# Surrogate-model predictions for known or invented materials

According to ML-r2SCAN+rVV10, KSrBiBr$_{4}$Cl$_{2}$ [P-31c] has an effective mass of holes of 6 m_0.